Machine-learning estimates, not calculations

{"formula": "Cmcm SrSn(010) on P-6m2 TaN(10-11)", "xc": "estimated r²SCAN+rVV10", "work of separation [J/m²]": 1.6}
{"formula": "I41/amd ScVO4(101) on Pbam Bi2Al4O9(100)", "xc": "estimated r²SCAN+rVV10", "work of separation [J/m²]": 0.7}
{"formula": "R-3m MoB2(10-11) on P4/mmm FeNi(001)", "xc": "estimated r²SCAN+rVV10", "work of separation [J/m²]": 5.5}
{"formula": "Pnnm CuSe2(101) on Pmn21 Te2SO7(010)", "xc": "estimated r²SCAN+rVV10", "remark": "this method failed a lab check: work of separation", "work of separation [J/m²]": 0.2}
{"formula": "P42/nmc HfO2(100) on P-3m1 SrZn2As2(0001)", "xc": "estimated r²SCAN+rVV10", "work of separation [J/m²]": 1.3}
{"formula": "Zr-terminated orthorhombic perovskite-structured SrZrO3(101) covered by Ga(010)", "xc": "estimated r²SCAN+rVV10", "remark": "this method failed a lab check: a work of adhesion's change between two substrates", "work of separation [J/m²]": 0.8}
{"formula": "Pmmn Cu3Ge(001) on I-42d SiO2(101)", "xc": "estimated r²SCAN+rVV10", "remark": "this method failed a lab check: work of separation", "work of separation [J/m²]": 1.6}
{"formula": "R3m CsGeI3(11-20) on P212121 As2O5(100)", "xc": "estimated r²SCAN+rVV10", "work of separation [J/m²]": 0.7}
{"formula": "Fm-3m Co(100) on I-43m Pd16S7(110)", "xc": "estimated r²SCAN+rVV10", "work of separation [J/m²]": 3}
{"formula": "P-6m2 WC(10-10) on P6/mmm HfB2(10-11)", "xc": "estimated r²SCAN+rVV10", "work of separation [J/m²]": 4.3}
{"formula": "C2/m TaSb2(10-1) on Pm-3m NbIr3(111)", "xc": "estimated r²SCAN+rVV10", "work of separation [J/m²]": 2.5}
{"formula": "Pm-3m Sc3InN(110) on P3121 GeO2(10-10)", "xc": "estimated r²SCAN+rVV10", "remark": "this method failed a lab check: work of separation", "work of separation [J/m²]": 4}
{"formula": "Pm-3m MgPd(110) on R-3m Sr2NI(10-14)", "xc": "estimated r²SCAN+rVV10", "remark": "this method failed a lab check: work of separation", "work of separation [J/m²]": 1}
{"formula": "I41/amd Sn(100) on P6/mmm BaAg5(10-10)", "xc": "estimated r²SCAN+rVV10", "work of separation [J/m²]": 1.3}
{"formula": "F-43m LuNiSb(100) on Fm-3m PbTe(100)", "xc": "estimated r²SCAN+rVV10", "work of separation [J/m²]": 1.6}
{"formula": "tungsten carbide-structured MoC(10−10) covered by Ca(111)", "xc": "estimated r²SCAN+rVV10", "remark": "this method has passed no lab check, and failed one on pairs that react", "work of separation [J/m²]": 3}
{"formula": "P63/mmc Zr2InN(0001) on Fm-3m ZrC(100)", "xc": "estimated r²SCAN+rVV10", "work of separation [J/m²]": 3.3}
{"formula": "Im-3m V(110) on Fm-3m NbN(100)", "xc": "estimated r²SCAN+rVV10", "work of separation [J/m²]": 3.9}
{"formula": "rutile-structured OsO2(101) covered by Cu3Au(111)", "xc": "estimated r²SCAN+rVV10", "remark": "this method has passed no lab check, and failed one on pairs that react", "work of separation [J/m²]": 1.9}
{"formula": "R-3m RbSmSe2(10-14) on Fm-3m CdF2(110)", "xc": "estimated r²SCAN+rVV10", "work of separation [J/m²]": 1}
{"formula": "FeB-structured TiB(101) covered by Ru(0001)", "xc": "estimated r²SCAN+rVV10", "remark": "this method has passed no lab check, and failed one on pairs that react", "work of separation [J/m²]": 4.6}
{"formula": "Si-terminated caesium chloride-structured RuSi(111) covered by Cd(0001)", "xc": "estimated r²SCAN+rVV10", "remark": "this method has passed no lab check, and failed one on pairs that react", "work of separation [J/m²]": 1.4}
{"formula": "Fd-3m TiW(110) [bcc (110)] on Pm-3m PdCu3(110)", "xc": "estimated r²SCAN+rVV10", "work of separation [J/m²]": 4.4}
{"formula": "R-3m CdCN2(01-12) on P21/m Zn3Mo2O9(001)", "xc": "estimated r²SCAN+rVV10", "work of separation [J/m²]": 0.8}
{"formula": "Fm-3m Ag(110) on Pnma ScAlO3(001)", "xc": "estimated r²SCAN+rVV10", "remark": "this method failed a lab check: work of separation", "work of separation [J/m²]": 1}
{"formula": "Pm-3m Ni3Si(100) on Pm-3m TiRe(110)", "xc": "estimated r²SCAN+rVV10", "work of separation [J/m²]": 5.9}
{"formula": "R3m NiS(11-20) on R-3m As(0001)", "xc": "estimated r²SCAN+rVV10", "work of separation [J/m²]": 0.4}
{"formula": "Fm-3m PtIn2(110) on C2/m Pt3Si(10-1)", "xc": "estimated r²SCAN+rVV10", "work of separation [J/m²]": 2.6}
{"formula": "Fm-3m DyH2(110) on Pm-3m BaNbO3(100)", "xc": "estimated r²SCAN+rVV10", "work of separation [J/m²]": 1.9}
{"formula": "P63/mmc Nb2AlC(0001) on P6/mmm TiB2(0001)", "xc": "estimated r²SCAN+rVV10", "work of separation [J/m²]": 8.2}
{"formula": "R32 Ni3Se2(10-11) on I4/mcm V5Si3(100)", "xc": "estimated r²SCAN+rVV10", "work of separation [J/m²]": 3}
{"formula": "P-62m TaN(10-10) on P63/mmc BN(0001)", "xc": "estimated r²SCAN+rVV10", "remark": "this method failed a lab check: work of separation", "work of separation [J/m²]": 0.8}